A fitted model's guesses for real and hypothetical materials

amorphous Ti50Sr45Y5 oxide | ML-r2SCAN+rVV10 (remark: a learned potential made the glass) | Young's modulus: 76 GPa
non-crystalline Cu45Si15Zn16Zr24 | ML-DFT-r2SCAN (remark: a learned potential made the glass; the modulus is about 15% above a fully relaxed glass's) | Young's modulus: 109 GPa
Si0.64Ca0.28Mg0.08OxNy glass (N/(N+O) = 0.25) | ML-r2SCAN+rVV10 (remark: a learned potential made the glass) | Young's modulus: 98 GPa
In0.73Y0.27O1.5 glass | ML-r2SCAN+rVV10 (remark: a learned potential made the glass) | Young's modulus: 108 GPa
B0.51C0.45H0.04 glass (ρ = 1.862 g/cm³) | ML-r2SCAN+rVV10 (remark: a learned potential made the glass) | Young's modulus: 187 GPa
amorphous Fe58P29W13 | ML-DFT-r2SCAN (remark: a learned potential made the glass; the modulus is about 15% above a fully relaxed glass's) | Young's modulus: 158 GPa
amorphous Sr70Al13Cu11Y6 oxide | ML-r2SCAN+rVV10 (remark: a learned potential made the glass) | Young's modulus: 62 GPa
amorphous Nb58Ge42 oxide | ML-r2SCAN+rVV10 (remark: a learned potential made the glass) | Young's modulus: 56 GPa
amorphous Sb17Sn15Te68 | ML-r2SCAN+rVV10 (remark: a learned potential made the glass) | Young's modulus: 22.6 GPa
Si0.69B0.31OxNy glass (N/(N+O) = 0.37) | ML-r2SCAN+rVV10 (remark: a learned potential made the glass) | Young's modulus: 103 GPa
non-crystalline Bi9P20W71 | ML-DFT-r2SCAN (remark: a learned potential made the glass; the modulus is about 15% above a fully relaxed glass's) | Young's modulus: 168 GPa
amorphous Sn61Ti39 oxide | ML-r2SCAN+rVV10 (remark: a learned potential made the glass) | Young's modulus: 125 GPa
Sr0.34Hf0.24Si0.21Zn0.21O1.45 glass | ML-r2SCAN+rVV10 (remark: a learned potential made the glass) | Young's modulus: 79 GPa
non-crystalline Ga43W57 | ML-DFT-r2SCAN (remark: a learned potential made the glass; the modulus is about 15% above a fully relaxed glass's) | Young's modulus: 160 GPa
non-crystalline Cu36P4W60 | ML-DFT-r2SCAN (remark: a learned potential made the glass; the modulus is about 15% above a fully relaxed glass's) | Young's modulus: 176 GPa
La45Se21W34 glass | ML-r2SCAN+rVV10 (remark: a learned potential made the glass) | Young's modulus: 54 GPa
amorphous Si69B18H13 at 2.222 g/cm³ | ML-r2SCAN+rVV10 (remark: a learned potential made the glass) | Young's modulus: 110 GPa
Y0.4Si0.6 glass (ρ = 2.428 g/cm³) | ML-r2SCAN+rVV10 (remark: a learned potential made the glass) | Young's modulus: 96 GPa
Hf0.52Ta0.3Lu0.18O2.06 glass | ML-r2SCAN+rVV10 (remark: a learned potential made the glass) | Young's modulus: 127 GPa
S61Se11Si28 glass | ML-r2SCAN+rVV10 (remark: a learned potential made the glass) | Young's modulus: 11.4 GPa
Sb71Se23Te6 glass | ML-r2SCAN+rVV10 (remark: a learned potential made the glass) | Young's modulus: 27.0 GPa
amorphous Nb55H45 at 2.042 g/cm³ | ML-r2SCAN+rVV10 (remark: a learned potential made the glass) | Young's modulus: 143 GPa
Si0.35P0.27Ba0.26La0.12O1.815 glass | ML-r2SCAN+rVV10 (remark: a learned potential made the glass) | Young's modulus: 51.3 GPa
Ti0.94Mg0.06OxNy glass (N/(N+O) = 0.74) | ML-r2SCAN+rVV10 (remark: a learned potential made the glass) | Young's modulus: 168 GPa